* monoclinic F2Ga5O8Tl in C2/m: ML-hybrid DFT (HSE06) estimated electronic band gap 3.19 eV
* tetragonal BErH6 in I4/mmm: ML-r2SCAN+rVV10 shear modulus 38.6 GPa
* Sr2VO4F in I41/amd: ML-DFT (r2SCAN) heat of formation -3.32 eV per atom
* monoclinic Li3NaNp2Se6 in C2/m: ML-DFT (r2SCAN) heat of formation -1.57 eV per atom